Estimates, from a fitted model

As discussed, the ML-estimated band gap of LiZnAsO4 is 5.01 eV.